A machine-learned model estimated all of the following values to approximate the stated functional; they are not calculations or measurements. Some random noise has been added.

Entry for substitutional Ni on the Si site in the first coordination shell of a substitutional P atom in Si (Fd-3m): ML-HSE06 neutral binding energy (referenced to the two isolated neutral defects, positive if pairing is favoured) = 1.4 eV.
We report the ML-HSE06 pair binding strength (energy by which the neutral pair lies below its separate neutral constituents) for the nearest-neighbour configuration of a substitutional La atom and a vacant lattice site in Ge (Fd-3m) as about 2.99 eV.
Estimated binding energy (cost of moving the two defects far apart, all species neutral) for the Co_Si substitutional defect and O occupying one Si site on neighbouring sites in SiGe, ordered as zinc blende (the real alloy is random) (ML-HSE06): 1.2 eV.
Note that the ML-HSE06 incremental interstitial binding energy for a monovacancy with one Si substituted in its first shell in Ge (Fd-3m) with an interstitial C atom attached (remark: all defects neutral) is 5.2 eV.
Next is a single Br atom replacing Ge adjacent to the Sb-on-Ge substitution in SiGe, ordered as zinc blende (the real alloy is random), where ML-HSE06 puts the pair stabilization energy (energy saved by combining two neutral defects into a neutral complex) at 0.78 eV.
Here the neutral-pair binding energy (positive when the pair is more stable than its separate neutral parts) for germanium with Ti substituting for Ge sitting right next to a vacancy left by a missing Ge atom is given by ML-HSE06 as about 2.2 eV.
ML-HSE06 pairwise binding energy for the nearest-neighbour configuration of the Ge monovacancy and S substituting for Ge in germanium (remark: all defects neutral): 2.3 eV.
The value we adopt for the ML-HSE06 binding energy (separated minus paired, all defects neutral) of a single Ag interstitial and a single Ba atom replacing Ge side by side in SiGe (F-43m) is 2.6 eV.
Evaluating the pair binding energy for a complex of the Pd-on-Si substitution and one Hf atom in an interstitial position at nearest-neighbour separation in SiGe (remark: all defects neutral) with ML-HSE06 gives 2.11 eV.
The ML-HSE06 data give the incremental binding energy (separate cluster and interstitial minus the combined complex, all neutral) for the Mo_i defect trapped by the Ge4V complex in silicon as 2.34 eV.
Checked the ML-HSE06 interstitial binding energy (relative to the existing neutral cluster and a distant neutral interstitial, positive if bound) for the defect in germanium made by adding a single Nb interstitial to the vacancy-dopant cluster PV and got 2.9 eV.
